Predictions of a model fitted to DFT for possibly hypothetical materials (not simulated directly):

Task: estimate the ML-DFT (r2SCAN) result for Ga$_{4}$SnAs$_{2}$S [I$\bar{4}$2m].
Answer: m$_{e}$* 0.070 m_e

Task: estimate the ML-r2SCAN+rVV10 result for KTlZnCl4 [P21/m].
Answer: m$_{e}$* 0.90 m_e

Q: What does ML-DFT (r2SCAN) give for Rb3Tl3HgF8 [R-3m]?
A: The m$_{e}$* is 0.88 m_e.

Task: estimate the ML-DFT (r2SCAN) result for CaMg$_{7}$Si$_{7}$GeF$_{48}$ [R$\bar{3}$].
Answer: m$_{e}$* 0.82 m_e